# A fitted model's guesses for real and hypothetical materials (not calculations)

amorphous W26Ge22Si29Sb23 (at.%) by ML-r²SCAN with HSE06's shift (remark: a learned potential made the glass; this method failed a lab check) => predicted Tauc gap 1.47 eV
amorphous Al0.57Si0.22Hf0.21O1.25N0.31 by ML-r²SCAN with HSE06's shift (remark: a learned potential made the glass; this method failed a lab check) => predicted Tauc gap 4.80 eV
amorphous Al57La43 oxynitride with 59% N by ML-r²SCAN with HSE06's shift (remark: a learned potential made the glass; this method failed a lab check) => predicted Tauc gap 3.38 eV
amorphous Bi13Sb21Se66 (at.%) by ML-r²SCAN with HSE06's shift (remark: a learned potential made the glass; this method failed a lab check) => predicted Tauc gap 1.27 eV
amorphous Hf82Te18 oxynitride with 50% N by ML-r²SCAN with HSE06's shift (remark: a learned potential made the glass; this method failed a lab check) => predicted Tauc gap 2.96 eV
amorphous Nb2O5–La2O3–TiO2–SiO2 (45.1 mol% Nb2O5, 18.9 mol% La2O3, 24.6 mol% TiO2, 11.5 mol% SiO2) by ML-r²SCAN with HSE06's shift (remark: a learned potential made the glass; this method failed a lab check) => predicted Tauc gap 4.33 eV
amorphous SiO2–Al2O3–B2O3–P2O5 (51.9 mol% SiO2, 23 mol% Al2O3, 19.3 mol% B2O3, 5.9 mol% P2O5) by ML-r²SCAN with HSE06's shift (remark: a learned potential made the glass; this method failed a lab check) => predicted Tauc gap 7.08 eV
amorphous Si0.7Na0.3O0.84N0.47 by ML-r²SCAN with HSE06's shift (remark: a learned potential made the glass; this method failed a lab check) => predicted Tauc gap 5.12 eV